YH2(111) [Fm-3m] with a TaN(100) [Fm-3m] overlayer, fit 2 / ML-r2SCAN+rVV10 / Φ(TaN) − Φ(YH2): 0.21 eV
NbB(001) [Cmcm] with a BaNb7O9(001) [P4/mmm] overlayer / ML-r2SCAN+rVV10 / Φ(BaNb7O9) − Φ(NbB): -0.33 eV
Mg(10-10) [P63/mmc] with an Y3Ge5(011) [Fdd2] overlayer, fit 2 / ML-r2SCAN+rVV10 / Φ(Y3Ge5) − Φ(Mg): 0.55 eV
P-3m1 Co2AlSi2(0001) on Pm-3m RuAl(100) / ML-r2SCAN+rVV10 / Φ(Co2AlSi2) − Φ(RuAl): 0.54 eV
Cmcm Zr3AlN(010) on C2/m Ni3Sn4(100), fit 2 / ML-r2SCAN+rVV10 / Φ(Zr3AlN) − Φ(Ni3Sn4): -0.31 eV
CuAu3(100) [Pm-3m] with a Li(100) [Im-3m] overlayer / ML-r2SCAN+rVV10 / Φ(Li) − Φ(CuAu3): -2.07 eV
I4/mmm Hf3Te2(001) on Pnma Ru2Si(001) / ML-r2SCAN+rVV10 / Φ(Hf3Te2) − Φ(Ru2Si): -0.56 eV
NbGa3(101) [I4/mmm] with a CrSb(10-10) [P63/mmc] overlayer / ML-r2SCAN+rVV10 / Φ(CrSb) − Φ(NbGa3): 0.35 eV